Machine-learning estimates for materials that may not exist (not simulated directly)

Calculations on ScRhPtP2 (space group P4/nmm, tetragonal) with ML-r2SCAN yield a bulk modulus K of 174 GPa.